Surrogate-model predictions

Compound  Theory  W$_{sep}$ [J m-2]
CdZnTe$_{2}$(100) [zincblende (110)] covered by KYS$_{2}$(0001)  surrogate r2SCAN+rVV10  0.22